Rough figures, taken from calculations and perturbed at random

With approximate HSE06, we obtain for the B_C-B_Si associate in 3C-carborundum (#216) a pairing energy for (B_C-B_Si)^{1-} formed from B_C^{0} + B_Si^{1-} (> 0 is attractive) of 0.27 eV.

With approximate HSE06, we obtain for C on O's site next to Y on Zr's site in HfZrO4 (Pc) (an ordered alloy) a double donor level (2+/1+) below E_c of 2.5 eV.

With approximate HSE06, we obtain for Y on Hf's site next to a vacancy of O in monoclinic HfO2 (P21/c) (remark: at or just beyond a band edge in HSE06) a triple acceptor level (2−/3−) above E_v of 5.85 eV.

With approximate HSE06, we obtain for the C_N-Vac_N associate in wurtzite gallium(III) nitride (#186) a pairing energy for (C_N-Vac_N)^{2+} formed from C_N^{0} + Vac_N^{2+} (> 0 is attractive) of 1.35 eV.